## β-(Al$_{x}$Ga$_{1-x}$)$_{2}$O$_{3}$ (x = 0.625)/β-Al$_{0.25}$In$_{0.5}$Ga$_{1.25}$O$_{3}$ heterostructure, (010) orientation, at the in-plane lattice constant of β-Al$_{0.5}$In$_{0.25}$Ga$_{1.25}$O$_{3}$
an ML model of a dielectric-dependent hybrid+SOC results
remark: this method failed a lab check
valence band discontinuity ΔE$_{v}$ (positive if higher in the first layer): -0.20 eV

## melt-quenched amorphous La$_{25.6}$Hf$_{7.1}$Zr$_{4.9}$O$_{62.4}$
ML-r2SCAN+rVV10 results
remark: a learned potential made the glass
ΔE$_{form}$: -3.73 eV atom⁻¹

## In0.1875Al0.625Ga0.1875As0.25Sb0.75/Al0.5625Ga0.4375As0.125Sb0.875 on InAs0.625Sb0.375(110)
ML-HSE06+SOC results
remark: this method failed a lab check
valence band discontinuity ΔE$_{v}$ (positive if higher in the first layer): -0.09 eV

## BAs (001) contacted by Mg$_{2}$Au
ML-r2SCAN with HSE06 band edges results
remark: this method failed a lab check
Schottky barrier height for electrons: 1.31 eV

## Fm-3m MgO(100) on I-42d CuBSe2(101)
ML-r2SCAN+rVV10 with HSE06 band edges results
valence band discontinuity ΔE$_{v}$ (positive if higher in the film): -2.48 eV

## monoclinic GaAl$_{2}$As$_{3}$ (Cc), calculated at 300 K
ML-r2SCAN results
phonon thermal conductivity of the isotopically pure crystal: 40 W m⁻¹ K⁻¹

## orthorhombic SiSbSe (Pnna), calculated at 300 K
ML-r2SCAN+rVV10 results
phonon thermal conductivity of the isotopically pure crystal: 3.3 W m⁻¹ K⁻¹

## melt-quenched amorphous antimony-tellurium-sulfur (5 at.% Sb, 40 at.% Te and 55 at.% S)
ML-r2SCAN+rVV10 results
remark: a learned potential made the glass
material density: 4.12 g/cc

## SrZr2GaAg6Pt (P1)
ML-r2SCAN results
formation enthalpy: -0.29 eV atom⁻¹

## orthorhombic perovskite neodymium indate, oxygen vacancy ($\mathrm{V_{O}}$) diffusion, ion charge: -2, path: the easiest
ML-r2SCAN on a learned potential's paths results
activation barrier for hopping: 0.51 eV

## tetragonal Ca$_{3}$Ni$_{4}$In$_{4}$N$_{3}$ (I4/mmm)
ML-r2SCAN results
formation enthalpy: -0.50 eV atom⁻¹

## monoclinic RbNb$_{3}$O$_{8}$ (P2$_{1}$/m)
ML-DD-r2SCANH with spin-orbit coupling results
predicted band gap: 5.72 eV